* GaP0.0625As0.9375/Al0.6875In0.3125P heterojunction on AlP0.625Sb0.375(001): ML-HSE06 + SOC (remark: this method failed a lab check) valence band step from In0.3125Al0.6875P to GaAs0.9375P0.0625 0.75 eV
* SnGeSeS in R3m: ML-r2SCAN+rVV10 isotropic average of the lattice thermal conductivity tensor at 300 K without isotopic disorder (phonon Boltzmann equation, r2SCAN meta-GGA) 3.6 W/(m K)
* Nb2S9 in P-1, phosphorus on the sulfur site, in the growth that favours it most: ML-r2SCAN+rVV10 with HSE06 band edges (remark: further charges may be stable) midgap formation energy 1.17 eV
* SrMgAg5 in I-4m2, (103) surface: ML-DFT (r2SCAN) r²SCAN adsorption energy of COOH -1.60 eV